ML estimates for real and hypothetical materials (not simulated directly).

With ML-r2SCAN + SOC, we obtain for Ca2Rb2S6U (C2/m) a conduction-band spin splitting of 0.0 meV.